Estimates for ideal, clean interfaces

Task: estimate the surrogate r2SCAN+rVV10 result for Fd$\bar{3}$m Ca$_2$Ta$_2$O$_7$ (100) on P6$_3$mc AlN (11$\bar{2}$0).
Answer: work per unit area to separate the interface into two free surfaces 1.65 J/m^2